Output of a DFT surrogate for known or invented materials

ML-r2SCAN gives a (101)-oriented BaN3NbSn surface [P212121, orthorhombic] an ionisation energy of 3.47 eV.
ML-r2SCAN gives a (11-22)-oriented AsFeO5Ra surface [P3121, trigonal] an ionisation energy of 5.46 eV.
ML-r²SCAN+U gives a (100)-oriented AcFeO3 surface [Pm-3m, cubic] an ionisation energy of 4.44 eV.
ML-r2SCAN gives a (101)-oriented AsIn3O7 surface [Cmcm, orthorhombic] an ionisation energy of 7.00 eV.
ML-r2SCAN predicts that a (11-1)-oriented Al15O32Sn8Tl surface [P1, triclinic] has an ionisation energy of 5.73 eV.
ML-r²SCAN+rVV10 gives a (0001)-oriented Bi2S5Sn2 surface [P-3m1, trigonal] an ionisation energy of 5.98 eV.
ML-r²SCAN+rVV10 gives a (102)-oriented Hg3Mg21P8Sb8 surface [P4/nmm, tetragonal] an ionisation energy of 4.15 eV.
ML-r²SCAN+rVV10 gives the (20-1) surface of SiAs [C2/m] an ionisation energy of 5.40 eV.
ML-r2SCAN gives the (110) surface of MgBaZn2Te4 [Pmn21] an ionisation energy of 5.24 eV.
ML-r2SCAN predicts that the (001) surface of CrHC2S [P21/c] has an ionisation energy of 4.85 eV.
ML-r2SCAN gives a (111)-oriented GeO4Zn2 surface [Fddd, orthorhombic] an ionisation energy of 6.35 eV.
ML-r²SCAN+rVV10 gives a (10-1)-oriented PbSeZn surface [P21/m, monoclinic] an ionisation energy of 4.10 eV.
ML-r2SCAN predicts that a (11-20)-oriented Cd3O6Sc2 surface [R-3c, rhombohedral] has an ionisation energy of 5.48 eV.
ML-r2SCAN gives a (010)-oriented Ba2MoN5Nb surface [Cmc21, orthorhombic] an ionisation energy of 4.91 eV.
ML-r2SCAN predicts that the (001) surface of SrSiN2 [Cmce] has an ionisation energy of 4.17 eV.
ML-r²SCAN+rVV10 gives a (101)-oriented Al2CTe surface [I-42d, tetragonal] an ionisation energy of 4.70 eV.